Neural-network predictions for possibly hypothetical materials (not simulated directly)

## Ra2Bi2O5 (No. 32), magnesium-on-bismuth substitution (Mg_Bi)
an ML model of the study of a defect (r2SCAN, against HSE06's band edges) results
remark: further charges may be stable
defect formation enthalpy at mid-gap EF under the growth conditions most favourable to the defect: 1.2 eV

## Zn2V2S7 (C2/c), interstitial S, in the growth that favours it most
ML-r2SCAN with HSE06 band edges results
remark: further charges may be stable
ΔHf (EF = E_VBM + Eg/2): 0.9 eV

## AgCd2GaSe4 (I-42m), Co on Cd's site, in the growth that favours it most
ML-r2SCAN+rVV10 with HSE06 band edges results
remark: further charges may be stable
ΔHf (EF = E_VBM + Eg/2): 0.2 eV

## NiC2N4H2 (Pnnm), interstitial H, in the growth that favours it most
ML-r2SCAN with HSE06 band edges results
remark: further charges may be stable
ΔHf (EF = E_VBM + Eg/2): 1.6 eV

## C6H12BNO6 (No. 20), iodine-on-oxygen substitution (I_O), under the most favorable growth conditions for the defect
ML-r2SCAN with HSE06 band edges results
remark: further charges may be stable
ΔHf (EF = E_VBM + Eg/2): 3.1 eV

## Li2CaSiS4 (No. 121), chlorine-on-sulfur substitution (Cl_S)
an ML model of the study of a defect (r2SCAN, against HSE06's band edges, with one trapped carrier's self-interaction removed) results
remark: further charges may be stable
defect formation enthalpy at mid-gap EF under the growth conditions most favourable to the defect: 1.0 eV

## CdTe (P6422), Li on Cd's site, in the growth that favours it most
ML-r2SCAN+rVV10 with HSE06 band edges results
remark: further charges may be stable
ΔHf (EF = E_VBM + Eg/2): 0.3 eV

## Ti2Ir2AlBi (No. 122), calcium-on-bismuth substitution (Ca_Bi), under the most favorable growth conditions for the defect
ML-r2SCAN with HSE06 band edges results
remark: further charges may be stable
ΔHf (EF = E_VBM + Eg/2): 2.2 eV